ML-r²SCAN gives the (10-12) surface of Sc2AlN (P63/mmc) a specific surface energy of 1.49 J m⁻².